{"compound": "Pt3SnO8", "space_group": "P21/c", "method": "ML-DFT (PBEsol)", "estimated bandgap [eV]": 0.42}
{"compound": "monoclinic ordered In₀.₅Ga₀.₅Sb₂", "space_group": "C2/m", "method": "ML-r2SCAN+rVV10", "estimated bandgap [eV]": 0.00}